At the ML-DFT (r2SCAN) level, the (001) facet of tungsten nickel silicide (WNi₉Si₂) (space group No. 123) shows a work function φ of 4.84 eV.